Values estimated by a neural network for known or invented materials (not simulated directly).

At the ML-r2SCAN+rVV10 level, Al2GeO (space group No. 122) (remark: without LO-TO splitting) shows a highest optical phonon frequency at Γ of 529 cm⁻¹.
At the ML-r2SCAN+rVV10 with HSE06 band edges level, Pnnm OsSb2(010) on Fd-3m C(110), fit 3 shows a band offset VBM(OsSb2) − VBM(C) of 0.41 eV.
According to ML-r²SCAN, a dilute Al impurity in face-centered cubic Pt has a ΔH_sol (elemental solute reference) of -2.96 eV.
At the ML-HSE06 level, a F substitutional on O (F_O) in HfO4Zr (space group No. 2) (remark: further charges may be stable) shows an ε(+1/0) − Ev of 5.03 eV.